# Learned estimates of DFT results for materials that may not exist (not calculations)

ML-r2SCAN+rVV10 run on Sr2InGaTe5 (space group P-1) finished: shear modulus = 15.1 GPa
ML-r²SCAN run on La2Pd4SnSb3 (space group P-4m2) finished: shear modulus = 27.2 GPa
ML-r²SCAN run on LiMo3Zr8 (space group P6/mmm) finished: shear modulus = 40.4 GPa
ML-r²SCAN run on Ca5CuMn4 (space group P4/mmm) finished: shear modulus = 20.1 GPa
ML-r²SCAN run on Ti2Be2Se3S (space group Cm) finished: shear modulus = 56 GPa
ML-r²SCAN run on Ta3V2Mo (space group Cmmm) finished: shear modulus = 74 GPa
ML-DFT-LDA run on LiRh7 (space group Fm-3m) finished: shear modulus = 144 GPa
ML-r²SCAN run on RaSi6N8 (space group Imm2) finished: shear modulus = 116 GPa
ML-r²SCAN run on PtIr4Ge2 (space group I4/mmm) finished: shear modulus = 96 GPa
ML-r²SCAN run on CrSn4P4 (space group P1) finished: shear modulus = 32.1 GPa
ML-r²SCAN run on Co4ZnO4 (space group Immm) finished: shear modulus = 50 GPa
ML-r2SCAN+rVV10 run on BaYSe2Cl (space group P4/mmm) finished: shear modulus = 25.8 GPa